# Estimates from a network trained on simulations for real and hypothetical materials

amorphous SiO2/HfO2 gate stack with 3.6×10¹⁴ cations/cm² in its 50% Mg–50% W oxide dipole layer; ML-DFT-r2SCAN (remark: a learned potential made the glass; this method failed a lab check; the HfO2 is largely crystalline); ΔVt -0.200 V
Ge36Se44Te20 glass; ML-DFT-r2SCAN (remark: a learned potential made the glass); DC dielectric constant 13.7
NaPrTe2 (Fd-3m, #227), antimony at the tellurium position (Sb_Te), growth conditions giving the lowest defect formation energy; ML-r²SCAN+rVV10 with HSE06 band edges (remark: further charges may be stable); formation energy ΔE_f with the Fermi level at the center of the bandgap 1.08 eV
Ga2Te5 (Cmc2_1, #36); ML-r²SCAN+rVV10; estimated E_gap 0.94 eV
Al0.4375In0.5625As/Ga0.5In0.5As heterojunction, coherently strained to (001)-oriented Si0.5Ge0.5; ML-HSE06 + spin-orbit coupling (remark: this method failed a lab check); conduction-band offset (In0.5Ga0.5As minus In0.5625Al0.4375As) -0.36 eV
LaIrSi (P4/nmm); ML-r²SCAN+rVV10; ħω_p 2.84 eV
KBaScWO6 (P42/mmc), (112) surface, from the bulk band edges; ML-DFT-r2SCAN; ionization energy 6.29 eV
fcc copper(111)/orthorhombic Y4C5(010) interface; ML-r²SCAN+rVV10 (remark: this method failed a lab check); ideal work of separation (W_sep) 2.35 J m-2
Ba2Fe2O13Sc2Sr3 (P-1, #2); ML-DFT-r2SCAN; shear modulus 80 GPa
Al23Ge6MoO48 (Pm); ML-DFT-r2SCAN; Tr(κ_L)/3 of the isotopically pure material at room temperature (BTE, r2SCAN functional) 20.3 W/mK
As2Ba3Se (Immm, #71); ML-DFT-r2SCAN; bulk modulus 35.3 GPa
Tl in Pt at 450 K; ML-DFT-r2SCAN; grain boundary segregation free energy -0.48 eV
hafnium germanate (001)–AgMg(110) interface; ML-r²SCAN+rVV10 with HSE06 band edges; Φ_Bn 1.47 eV
La0.76Ti0.19Si0.05O1.62 glass; ML-r²SCAN with HSE06's shift (remark: a learned potential made the glass; this method failed a lab check); estimated optical band gap E_g from the Tauc plot 4.71 eV
SrZn2 (P6_3/mmc, #194), (20-21) surface plane; ML-DFT-r2SCAN; workfunction 2.58 eV
magnesium titanate (10−14)–silver(001) interface; ML-r²SCAN+rVV10 (remark: this method failed a lab check); separation work 0.73 J m-2
Fd-3m MgIn2S4(100) on F-43m ScNiBi(100); ML-r²SCAN+rVV10 (remark: this method failed a lab check); ideal work of separation (W_sep) 1.62 J m-2
amorphous SiO2/HfO2 with an oxide layer of 50% Lu and 50% P; ML-DFT-r2SCAN (remark: a learned potential made the glass; this method failed a lab check; the HfO2 is largely crystalline); ΔVt -0.267 V
amorphous Sr43Si35Y22 oxide; ML-DFT-r2SCAN (remark: a learned potential made the glass); formation energy -3.31 eV atom⁻¹
Li2MgSiTe4 (Pc); an ML model of an optimally tuned hybrid with spin-orbit coupling; estimated E_gap 3.07 eV
Ba4GeI6Mg (Pnma, #62); ML-r²SCAN+rVV10; electron band mass 0.68 m_e
Ni(Mn) alloy at 800 K; ML-DFT-r2SCAN; grain boundary segregation free energy -0.21 eV
Ba2Cl6Co (I4/mmm, #139); ML-r²SCAN+U and HSE06; high-frequency dielectric constant 3.28
LiSc5Se8 (F-43m); ML-DFT-r2SCAN; ε(0) 14.9
AlMgOxNy glass (Al:Mg = 75:25, O:N = 50:50); ML-r²SCAN+rVV10 (remark: a learned potential made the glass); Young's modulus 179 GPa
Ag4O5Sc2 (P2_1/c, #14), (1 0 -1) surface plane, from the bulk band edges; ML-r²SCAN+U; ionization energy 5.22 eV
Ag2Se3Sn (Fdd2, #43); ML-r²SCAN+rVV10; bulk modulus 47.0 GPa
PtSe4Ti (C2/m, #12); ML-r²SCAN+rVV10; electron band mass 0.64 m_e
InGa2Te3 (C2/m, no. 12), Au-on-Te substitution, in the growth regime where the defect forms most readily; ML-r²SCAN+rVV10 with HSE06 band edges (remark: further charges may be stable); formation energy ΔE_f with the Fermi level at the center of the bandgap 1.25 eV
Ba5O15Ta4 (P-3m1, #164), boron at the oxygen position (B_O); ML-r²SCAN with HSE06 band edges (remark: further charges may be stable); charge-state transition level (0/−) referenced to the VBM 3.30 eV
C15H8ClN2O3Re (C2/m, #12), selenium at the carbon position (Se_C); ML-r²SCAN+rVV10 with HSE06 band edges (remark: further charges may be stable); charge-state transition level (0/−) referenced to the VBM 2.71 eV
monolayer HfSe2 on TiSe2; ML-r²SCAN+rVV10; unrelaxed W_sep 0.25 J m-2